Properties predicted by machine learning.

ML-r2SCAN+rVV10 with HSE06 band edges run on Pd(001) on LaInO3(100) (orthorhombic perovskite structure) finished: electron injection barrier = 2.00 eV
ML-r2SCAN+rVV10 with HSE06 band edges run on KMgF3(110)/Pd(001) interface finished: electron injection barrier = 4.01 eV
ML-r2SCAN+rVV10 with HSE06 band edges run on AlF3(01−12)/RuAl(110) interface finished: electron injection barrier = 2.10 eV
ML-r2SCAN+rVV10 with HSE06 band edges run on Ca-terminated CaSnO3(010)/Ir(001) interface finished: electron injection barrier = 0.87 eV
ML-r2SCAN+rVV10 with HSE06 band edges run on K-terminated KMgF3(001)/Al(001) interface finished: electron injection barrier = 4.42 eV
ML-r2SCAN+rVV10 with HSE06 band edges run on polar orthorhombic hafnia-structured HfO2(100)/CuAu(101) interface finished: electron injection barrier = 2.03 eV
ML-r2SCAN+rVV10 with HSE06 band edges run on Pt(111) on TiO2(101) (rutile structure) finished: electron injection barrier = 0.93 eV
ML-r2SCAN+rVV10 with HSE06 band edges run on Zn(0001) on SiC(110) (zinc blende structure) finished: electron injection barrier = 0.56 eV
ML-r2SCAN+rVV10 with HSE06 band edges run on GaPO4(01−12)/TiN(001) interface finished: electron injection barrier = 1.82 eV
ML-r2SCAN+rVV10 with HSE06 band edges run on CuZn(110) on NaTaO3(120) (orthorhombic perovskite structure) finished: electron injection barrier = 0.13 eV
ML-r2SCAN+rVV10 with HSE06 band edges run on zinc blende-structured BN(110)/Pt(111) interface finished: electron injection barrier = 3.25 eV
ML-r2SCAN+rVV10 with HSE06 band edges run on Hf-terminated SrHfO3(010)/Ir(001) interface finished: electron injection barrier = 3.06 eV
ML-r2SCAN+rVV10 with HSE06 band edges run on zinc blende-structured BN(110)/Ta(110) interface finished: electron injection barrier = 3.26 eV
ML-r2SCAN+rVV10 with HSE06 band edges run on BeO(10−10)/Ni(111) interface finished: electron injection barrier = 5.39 eV
ML-r2SCAN+rVV10 with HSE06 band edges run on ZnTiO3(0001)/Ag(111) interface finished: electron injection barrier = 2.24 eV
ML-r2SCAN+rVV10 with HSE06 band edges run on SrO(001)/TiN(001) interface finished: electron injection barrier = 1.39 eV
ML-r2SCAN+rVV10 with HSE06 band edges run on CaWO4(112)/Cd(0001) interface finished: electron injection barrier = 1.04 eV
ML-r2SCAN+rVV10 with HSE06 band edges run on Re(0001) on HfO2(100) (polar orthorhombic hafnia structure) finished: electron injection barrier = 2.09 eV
ML-r2SCAN+rVV10 with HSE06 band edges run on AgMg(110) on SnO(001) (litharge structure) finished: electron injection barrier = -0.36 eV
ML-r2SCAN+rVV10 with HSE06 band edges run on CuAu(101) on Hf-ended SrHfO3(101) (orthorhombic perovskite structure) finished: electron injection barrier = 2.90 eV
ML-r2SCAN+rVV10 with HSE06 band edges run on LaGaO3(100)/Cd(0001) interface finished: electron injection barrier = 1.68 eV
ML-r2SCAN+rVV10 with HSE06 band edges run on Pb-terminated PbTiO3(100)/TiN(001) interface finished: electron injection barrier = 0.48 eV
ML-r2SCAN+rVV10 with HSE06 band edges run on Tl(0001) on CaZrO3(001) (orthorhombic perovskite structure) finished: electron injection barrier = 1.81 eV
ML-r2SCAN+rVV10 with HSE06 band edges run on SrF2(111)/Na(110) interface finished: electron injection barrier = 1.60 eV